Surrogate-model predictions

| compound | space group | case | theory | result |
|---|---|---|---|---|
| 4H-SiC | - | Mg_C-F_i pair | ML-HSE06 | pair binding energy (Mg_C(0) + F_i(-1) → Mg_C–F_i(-1)) 1.7 eV |
| monoclinic HfO2 | - | nearest-neighbor pair of interstitial Ni and substitutional W on the Hf sublattice | estimated HSE06 | pair binding energy (W_Hf(-3) + Ni_i(-1) → W_Hf–Ni_i(-4)) 1.01 eV |
| theta-Al2O3 | C2/m | Br substituting for O next to the Y_Al substitutional defect | estimated HSE06 | neutral complex dissociation energy 0.51 eV |
| wurtzite AlN | - | mobile interstitial Ag in charge state +2 | estimated HSE06 | kinetic barrier to long-range diffusion 1.13 eV |